Pd6MgIn8 in R-3 by ML-r2SCAN → total solar absorptance of an opaque surface 38.7 %